Machine-learning estimates, not calculations

Q: What does estimated HSE06 give for a defect pair of selenium on the oxygen site and tantalum on the gallium site in β-Ga2O3 (remark: shallow levels aren't counted)?
A: The (+/0) charge transition level below the CBM is 0.53 eV.